A fitted model's guesses for real and hypothetical materials

crystal, symmetry, functional, intrinsic resistivity at 300 K [μΩ-cm]
Hg2Ca3Ge2, #59, ML-r²SCAN, 79
Ir7Fe, #139, ML-GGA-PBEsol, 18
Nb2ScC2, #166, ML-r²SCAN, 24
Cu2YB2, #139, ML-r²SCAN, 12
PrAu2Al3, P4/nbm, ML-r²SCAN, 18
CaCoGe2, Cmcm, ML-r²SCAN, 26
WRhNi3Be12Tb4, #12, ML-r²SCAN, 58
HfFe4B2, P42/mnm, ML-r²SCAN, 36
Pt4Nb5P4, #87, ML-r²SCAN, 79
Ir2CoFeMnRe, #156, ML-r²SCAN, 39
Ru3Mo, #194, ML-PBEsol with spin–orbit coupling, 22
NbAg, P6/mmm, ML-r²SCAN, 16
Gd4AsSe3, #166, ML-r²SCAN, 32
W2Co3Na, #191, ML-PBEsol with spin–orbit coupling, 46
BaCu3As2, C2/m, ML-r²SCAN, 52
MoZr2BCN, #1, ML-r²SCAN, 40